Estimated by a model fitted to DFT

## HfZrO4 (Pc), 1NN complex of Sr occupying one Hf site with W on the Zr sublattice, an ordered alloy
ML-estimated HSE06 results
remark: shallow levels aren't counted
+2/0 ionization level above the VBM: 0.89 eV

## theta-Al2O3, Fe interstitial and a single Si atom replacing Al side by side
ML-HSE06 results
remark: shallow levels aren't counted
transition level above valence band (+1/0): 5.87 eV

## monoclinic HfO2, nearest-neighbor pair of a nitrogen atom at an interstitial site and arsenic in place of one hafnium atom
ML-estimated HSE06 results
remark: shallow levels aren't counted
position of the +2/0 level above the VBM: 2.24 eV

## diamond cubic Si, Ag on Si's site next to interstitial C
ML-estimated HSE06 results
remark: shallow levels aren't counted
location of ε(+1/0) above the valence band edge: 0.27 eV

## wurtzite GaN, first-neighbour pair formed by P at a site normally held by N and Ta occupying one Ga site
surrogate HSE06 results
remark: shallow levels aren't counted
+2/+1 charge-state transition energy above the VBM: 2.39 eV

## baddeleyite (ZrO2), Ga replacing a Zr atom beside Cu replacing a Zr atom
estimated HSE06 results
remark: shallow levels aren't counted
-3/-4 level, VBM-referenced: 3.26 eV